Surrogate-model predictions

HfZrO4 in Pc, Ti_Hf-W_Hf pair, an ordered alloy by estimated HSE06 → fixed-charge binding energy for Ti_Hf(0) + W_Hf(+1) → Ti_Hf–W_Hf(+1) 0.16 eV
bixbyite Y2O3, I_O substitution next to Mg on the Y site by ML-estimated HSE06 → binding energy of the neutral pair 5.43 eV
silicon, nearest-neighbor pair of interstitial oxygen and a cobalt interstitial by ML-HSE06 → energy lowering upon pairing, Co_i(0) + O_i(0) → Co_i–O_i(0) 0.39 eV
β-Si3N4, nearest-neighbor pair of a C atom at an interstitial site and Cd substituting for Si by estimated HSE06 → neutral complex dissociation energy 4.16 eV
cubic In2O3, Ta on In's site next to interstitial O by estimated HSE06 → neutral complex dissociation energy 2.54 eV
HfO2 in Pca21, nearest-neighbor pair of silicon at a hafnium site and substitutional barium on the hafnium sublattice by ML-estimated HSE06 → binding energy (positive if they attract) (Fermi level at the conduction band's bottom) -0.96 eV
cubic diamond (C), complex of Re replacing a C atom and a F atom at an interstitial site by estimated HSE06 → binding energy (positive if they attract) (Re_C(+2) + F_i(-1) → Re_C–F_i(+1)) 2.99 eV
α-Al2O3, Zr atom occupying an Al site beside Y in place of one Al atom by ML-predicted HSE06 → binding energy for E_F pinned at mid-gap 0.19 eV